junction between SrZr0.75Hf0.25O3 and Ba0.5Sr0.5ZrO3, pseudomorphic on KNbO3(001) by an ML model of a dielectric-dependent hybrid + SOC (remark: this method failed a lab check) => ΔEc (Ba0.5Sr0.5ZrO3 relative to SrZr0.75Hf0.25O3) -0.4 eV
titanium monosilicide (210) (Pnma)/rhodium(III) oxide (001) (Pbcn) interface by ML-r2SCAN+rVV10 (remark: this method failed a lab check) => work of separation 3.5 J m⁻²
PbRu2O6 (P4/mmm) by ML-HSE06 => predicted band gap Eg 0.1 eV
ML platinum diselenide contacted by CuZn (110) by ML-r2SCAN+rVV10 => work per unit area to rigidly separate the interface 0.9 J m⁻²